Output of a DFT surrogate:

When Va_In in MgIn2SnN4 (I-4) is calculated with ML-DD-RSH-CAM (remark: further charges may be stable), the (0/-) acceptor level above the valence band is 1.70 eV. We ran ML-HSE06 with spin–orbit coupling on the interface of CdxMg1−xTe (x = 0.5) with ZnxCd1−xTe (x = 0.4375), pseudomorphic on CdTe(110) (remark: this method failed a lab check) and found that its barrier height for electrons going from Cd0.5Mg0.5Te to Zn0.4375Cd0.5625Te is -0.41 eV.